# A fitted model's guesses for materials that may not exist

We ran ML-HSE06 hybrid DFT on glassy Si-Ta-O-N (cation ratio Si:Ta = 61:39, N/(N+O) = 0.28) (remark: a learned potential made the glass) and found that its predicted bandgap energy with band tails included is 3.4 eV.
When glassy Ge–Sb–Te (7 at.% Ge, 3 at.% Sb and 90 at.% Te) is calculated with ML-HSE06 hybrid DFT (remark: a learned potential made the glass), the predicted band gap excluding tail states is 1.1 eV.
We ran ML-r2SCAN+D3 on glassy Ge–Sb–Te (6 at.% Ge, 6 at.% Sb and 88 at.% Te) (remark: a learned potential made the glass) and found that its predicted band gap excluding tail states is 0.9 eV.
When glassy Mg-Si-Ti-O-N (cation ratio Mg:Si:Ti = 54:36:10, N/(N+O) = 0.09) is calculated with ML-HSE06 hybrid DFT (remark: a learned potential made the glass), the predicted bandgap energy with band tails included is 4.1 eV.
When glassy LaSiTiOx (La:Si:Ti = 62:26:12) is calculated with ML-r2SCAN meta-GGA (remark: a learned potential made the glass), the predicted bandgap energy with band tails included is 3.8 eV.
We ran ML-HSE06 hybrid DFT on amorphous Sb11Se84Te5 (remark: a learned potential made the glass) and found that its predicted band gap excluding tail states is 1.7 eV.
When glassy Si-Sr-O-N (cation ratio Si:Sr = 75:25, N/(N+O) = 0.26) is calculated with ML-r2SCAN meta-GGA (remark: a learned potential made the glass), the predicted bandgap energy with band tails included is 3.5 eV.
When amorphous Si37Y34Sc20La9 oxide is calculated with ML-HSE06 hybrid DFT (remark: a learned potential made the glass), the predicted bandgap energy with band tails included is 5.6 eV.
We ran ML-HSE06 hybrid DFT on glassy Si-Ta-O-N (cation ratio Si:Ta = 85:15, N/(N+O) = 0.12) (remark: a learned potential made the glass) and found that its predicted bandgap energy with band tails included is 3.9 eV.
When glassy Si-Mg-O-N (cation ratio Si:Mg = 76:24, N/(N+O) = 0.09) is calculated with ML-HSE06 hybrid DFT (remark: a learned potential made the glass), the predicted bandgap energy with band tails included is 4.9 eV.
We ran ML-r2SCAN meta-GGA on glassy tellurium magnesium tantalum oxide (Mg/(Te+Mg+Ta) = 0.19, Ta/(Te+Mg+Ta) = 0.03) (remark: a learned potential made the glass) and found that its predicted bandgap energy with band tails included is 2.4 eV.
We ran ML-HSE06 hybrid DFT on amorphous As38Sb2Se60 (remark: a learned potential made the glass) and found that its predicted band gap excluding tail states is 2.2 eV.